These notes report only estimates from a machine-learned model of what the named methods would give, not calculations or measurements. Some random noise has been added.

The ML-HSE06 prediction for the defect-defect binding energy of a complex of the vanadium interstitial and W substituting for B at nearest-neighbour separation in bulk hexagonal BN (remark: all defects neutral) is 1.2 eV.
If ML-HSE06 is used for the Na_i defect as a nearest neighbour of C substituting for Zr in ZrSiO4 (I41/amd), the resulting pairing energy (isolated neutral defects minus neutral pair, positive if bound) is about 3.02 eV.
For an empty Zr lattice site immediately neighbouring substitutional Ge on the Zr site in Hf0.5Zr0.5O2 in hafnia's polar orthorhombic form, with Hf and Zr in alternate (001) planes (remark: all defects neutral), we find the ML-HSE06 pairwise binding energy to be -0.3 eV.
The ML-r2SCAN+rVV10 functional places the interfacial work of separation (both surfaces relaxed, impurity retained by the one that binds it more strongly) for the Fe(110)/rock salt-type HfC(001) junction incorporating Cl at a dose of 5.3e14 cm^-2 (remark: this method has passed no lab check, and failed one on pairs that react) at about 0.41 J/m2.
With the ML-r2SCAN functional, the dopant segregation energy for the Mg-on-Si substitution at the interface of Si3Ge(001) with an overlayer of amorphous Ta0.8B0.2O2.3 (remark: an idealized interface; a learned potential made the glass) works out to -2.82 eV.
In this work, the impurity-modified work of separation for a layer of V(110) on a substrate of paratellurite-type TeO2(101) with 12.8 Mn atoms per square nanometre sandwiched between them (remark: this method failed a lab check: a work of adhesion's change between two substrates) at the ML-r2SCAN+rVV10 level is 3.8 J/m2.
For the segregation energy for Se on the Si sublattice at the interface between NbC and Si(001) (remark: an idealized interface), the ML-r2SCAN value is -2.0 eV.
Going by ML-r2SCAN, the interfacial segregation energy (energy at the preferred interface site, taking the semiconductor interior as zero) for one H atom in an interstitial position in the interfacial region of Na/Si(110) (remark: an idealized interface) should be -1.7 eV.
ML-HSE06 puts the binding energy (drop in energy from two distant neutral defects to one neutral pair) for the first-neighbour pair formed by an interstitial Co atom and the Ni_Ca substitutional defect in CaF2 (Fm-3m) at 3.4 eV.
The table lists the ML-r2SCAN+rVV10 relaxed adhesion energy (work per area to split the interface, minimized over which surface keeps the impurity) for Sn(100) on BaO(001) (rock salt structure) with Si at a coverage of 1 ML between them (remark: this method failed a lab check: a work of adhesion's change between two substrates) as 1.2 J/m2.
When Au on Si(111) with an extra O atom between lattice sites at the interface (remark: an idealized interface) is treated with ML-r2SCAN, the bulk-to-interface transfer energy (dopant energy at the best interface site minus that in the semiconductor) is -0.2 eV.
Method: ML-r2SCAN; property: minimum segregation energy (interface minus semiconductor interior, at the most favourable site); structure: one S atom in an interstitial position at the interface of Si(001) with an overlayer of HfNi2Si2 (remark: an idealized interface); value: -2.13 eV.
